ML-r2SCAN meta-GGA predicts that TiNb4S4 [R-3] has a cohesive energy of the solid of 5.8 eV per atom.

ML-r2SCAN+rVV10 gives La2PbAs [I41/amd] a cohesive energy of the solid of 4.9 eV per atom.

ML-r2SCAN+rVV10 gives AsTeCl [P63mc] a cohesive energy of the solid of 2.7 eV per atom.

ML-r2SCAN+rVV10 predicts that Y16TiLi15P32 [I-42m] has a cohesive energy of the solid of 4.5 eV per atom.

ML-r2SCAN meta-GGA gives V2AsTe [P-6m2] a cohesive energy of the solid of 4.1 eV per atom.

ML-r2SCAN meta-GGA gives Cr6PtSb [Fm-3m] a cohesive energy of the solid of 3.7 eV per atom.

ML-r2SCAN meta-GGA predicts that Pt2TeAl [I4/mmm] has a cohesive energy of the solid of 4.9 eV per atom.

ML-r2SCAN meta-GGA gives NbAsO5 [C222_1] a cohesive energy of the solid of 5.4 eV per atom.

ML-r2SCAN meta-GGA gives MgAl3 [Pmm2] a cohesive energy of the solid of 3.1 eV per atom.

ML-r2SCAN meta-GGA gives BaSrZr2S6 [Pmc21] a cohesive energy of the solid of 5.5 eV per atom.

ML-r2SCAN meta-GGA predicts that Sr2La2HgIrTl2 [P-4m2] has a cohesive energy of the solid of 3.4 eV per atom.

ML-r2SCAN meta-GGA predicts that TaFe2Mo [F-43m] has a cohesive energy of the solid of 5.7 eV per atom.